# Approximate values from a learned model for known or invented materials

## Ge10H8Bi8Pt [C2/c]
ML-HSE results
estimated lowest direct bandgap including spin-orbit interaction: 0.75 eV

## MgNi2Al2 intermetallic [P4/nmm]
ML-r²SCAN results
intensity reflection coefficient at 650 nm: 65.5 %

## Tm6Bi2TeSe3 [C2/m]
ML-r2SCAN+rVV10 results
universal anisotropic index: 1.29

## Y3Ru2In intermetallic [P4/mmm]
ML-r²SCAN results
CIE L*: 74.6